Surrogate-model predictions for known or invented materials.

Q: What does ML-r2SCAN+rVV10 give for amorphous Ti72Al16Hf12 oxide (remark: a learned potential made the glass)?
A: The Young's modulus is 134 GPa.

Task: estimate the ML-r2SCAN result for AlV on top of a-SiO2 (remark: a learned potential made the glass).
Answer: unrelaxed work of separation 0.73 J/m²

Q: What does ML-r2SCAN+rVV10 give for rhombohedral CdAl4Sb4Se [R3m, No. 160]?
A: The bulk modulus is 56 GPa.

Q: What does an ML model of the study of a defect (r2SCAN, against HSE06's band edges, with one trapped carrier's self-interaction removed) give for the Mg_S defect in orthorhombic ZnBeS2 [Pca21, No. 29] (remark: further charges may be stable)?
A: The defect's formation energy in mid-gap, under the growth that favours it is 3.59 eV.

Task: estimate the ML-HSE06 result for amorphous Si-La-Ta-O (cation ratio Si:La:Ta = 59:29:12) (remark: a learned potential made the glass).
Answer: estimated gap with tail states 5.54 eV

Q: What does ML-r2SCAN give for Ca2PtO4 [Pbam] (remark: without LO-TO splitting)?
A: The top optical phonon is 605 cm-1.

Task: estimate the ML-r2SCAN result for trigonal Pt2Zn2Ga [P-3m1, No. 164].
Answer: plasma frequency 6.82 eV

Task: estimate the ML-r2SCAN+rVV10 result for C13H9MnNO5 [Imma] (remark: without LO-TO splitting).
Answer: top optical phonon 3356 cm-1